1. Ni2FeMoO6 (#1): ML-r2SCAN+U effective hole mass 12 m_e
2. Sr2EuAsCl3 (#123): ML-r2SCAN+rVV10 effective hole mass 11 m_e
3. BaCu14O8 (#152): ML-r2SCAN+U effective hole mass 4 m_e
4. Zn40Te5Se6S25O4 (P1): ML-r²SCAN effective hole mass 1.0 m_e
5. Rb2NiTe2 (#12): ML-r2SCAN+rVV10 effective hole mass 1.9 m_e
6. Rb5BrF4 (#12): ML-r2SCAN+rVV10 effective hole mass 4 m_e
7. MoSiO5 (#4): ML-r2SCAN+rVV10 effective hole mass 4 m_e
8. Cs2CoCl5 (#107): ML-r2SCAN+U+rVV10 effective hole mass 4 m_e
9. Rb2Zn3Ge2S8 (#63): ML-r2SCAN+rVV10 effective hole mass 1.8 m_e
10. In8Ga16AsN23 (Pm): an ML model of a calculation of effective masses (r2SCAN on HSE06's structure, without spin-orbit coupling) average effective mass of holes 1.1 m_e
11. ScGaAl2O6 (#11): ML-r²SCAN effective hole mass 2.9 m_e
12. CuMgV2O7 (#19): ML-r2SCAN+U effective hole mass 18 m_e